A fitted model's guesses for known or invented materials.

Na13 Pb2 (P-1), (001) slab by ML-r2SCAN → work function 2.63 eV
Al5 Ti4 (I4/mmm), (101) slab by ML-r2SCAN → work function 4.15 eV
Al2 Mn1 Ru1 (P4/mmm), (100) slab by ML-r2SCAN → work function 3.96 eV
Co1 In5 Sm1 (P4/mmm), (112) slab by ML-r2SCAN → work function 4.11 eV
TiTe2 (P-3m1), (10-10) surface by ML-vdW-DF-cx → work function 5.13 eV
Al1 Au1 Ge2 (P4/mmm), (111) slab by ML-r2SCAN+rVV10 → work function 4.47 eV
Nb1 Pd1 Y1 (F-43m), (100) slab by ML-r2SCAN+rVV10 → work function 3.59 eV
RbMo2S6 (Cmmm), (010) surface by ML-r2SCAN → work function 2.89 eV
Ca1 Ga1 N10 Nb3 Zr4 (P4/nmm), (101) slab by ML-r2SCAN → work function 3.01 eV
B1 Ga2 Mg3 Rh3 (P-62m), (0001) slab by ML-r2SCAN → work function 3.75 eV
Fe2Ge (P-62m), (10-10) surface by ML-r2SCAN → work function 4.60 eV
Ag6 Dy3 Ga6 Ir2 Re14 (Pm), (001) slab by ML-r2SCAN → work function 4.00 eV